Calculated results with some random noise added

monoclinic ZrO₂, Si-on-Zr substitution paired with interstitial F by approximate HSE06 (remark: some electrons of Si_Zr–F_i(-3) may be the host's own; Si_Zr–F_i can rearrange into a lower defect) => (-/3-) charge transition level above the VBM 5.59 eV
o-HfO₂ [Pca2₁, #29], C-on-O substitution paired with interstitial H by approximate HSE06 => (+/-) charge transition level above the VBM 2.48 eV
sapphire (Al₂O₃), C-on-O substitution paired with interstitial Cu by approximate HSE06 (remark: C_O–Cu_i(+4) may not be converged; a level of C_O–Cu_i may be missing) => binding energy of the complex for (C_O-Cuᵢ)⁴⁺ formed from C_O²⁺ + Cuᵢ²⁺ (energy cost of separating the pair) 0.07 eV
c-BN, Mg-on-B substitution paired with interstitial H by approximate HSE06 => binding energy of the complex for (Mg_B-Hᵢ)⁰ formed from Mg_B⁻ + Hᵢ⁺ (energy cost of separating the pair) 1.99 eV
HfZrO₄ [Pc, #7], La-on-Hf substitution paired with a Ti-on-Hf substitution, ordered alloy structure by approximate HSE06 => binding energy of the complex for neutral pair from neutral constituents (energy cost of separating the pair) 0.4 eV
diamond-cubic Ge, B–vacancy pair by approximate HSE06 => (-/2-) charge transition level above the VBM 0.77 eV
wurtzite AlN, interstitial H paired with a native N interstitial by approximate HSE06 => (2+/+) charge transition level above the VBM 0.78 eV
alpha-GaN, Al-on-Ga substitution paired with a vacancy on the Ga sublattice by approximate HSE06 => binding energy of the complex for neutral pair from neutral constituents (energy cost of separating the pair) 0.19 eV